Estimated by a model fitted to DFT

Compound  Functional  Remark  Work of separation W_sep [J/m2]
tetragonal barium hydride bromide (001) covered by cubic sodium fluoride (100)  ML-r2SCAN+rVV10  -  0.25
hexagonal magnesium(101̄0) covered by hexagonal SrPd₅(112̄1)  ML-r2SCAN+rVV10  -  2.92
calcium(111)/potassium magnesium fluoride (110) (cubic perovskite type) stack  ML-r2SCAN+rVV10  this method failed a lab check: a work of adhesion's change between two substrates  0.63
cubic silver chloride (100) covered by hexagonal tungsten carbide (101̄0)  ML-r2SCAN+rVV10  this method failed a lab check: work of separation  1.06
P3112 V6C5(0001) on P63/mmc Re(0001)  ML-r2SCAN+rVV10  -  5.89
orthorhombic dicalcium germanide (011) covered by cubic silver(111)  ML-r2SCAN+rVV10  this method failed a lab check: work of separation  1.3
R-3m CsICl2(11-20) on F-43m GaAs(110)  ML-r2SCAN+rVV10  -  0.24
orthorhombic V₂MoO₈(010) covered by cubic ScPt₃(110)  ML-r2SCAN+rVV10  this method failed a lab check: work of separation  2.47